A machine-learned model estimated all of the following values to approximate the stated functional; they are not calculations or measurements. Some random noise has been added.

For the nearest-neighbour configuration of H on the Ge sublattice and an extra Zr atom between lattice sites in SiGe, estimated HSE06 gives the defect-pair binding energy (all species neutral, positive for attraction) as 2.64 eV.
The neutral-state binding energy that estimated HSE06 assigns to the Zn-on-C substitution directly beside substitutional Al on the C site in C (Fd-3m) is 1.76 eV.
Going by estimated r2SCAN+rVV10, the work of separation after relaxation for the interface between Au(111) and Ta-ended ε-Fe2N-type Ta2N(0001) containing N at a coverage of 0.85 ML (remark: this method has passed no lab check, and failed one on pairs that react) should be about 0.8 J/m².
Estimated r2SCAN puts the dopant segregation energy for substitutional Ga on the Si site at an interface site in the Mo3Ga (relaxed from COD 4003990)/Si(111) stack (remark: an idealized interface) at -0.80 eV.
This section concerns the Ru(0001)/B-ended aluminium diboride-type NbB2(0001) stack with 3.4e14 H atoms per square centimetre between the layers (remark: this method has passed no lab check, and failed one on pairs that react), whose interfacial work of separation (both surfaces relaxed, impurity retained by the one that binds it more strongly) in estimated r2SCAN+rVV10 is about 4.5 J/m².
Estimated HSE06 | the 1NN complex of O at an interstitial site with one Ta atom in an interstitial position in SiGe (F-43m) | neutral-pair binding energy (positive when the pair is more stable than its separate neutral parts) | 0.0 eV
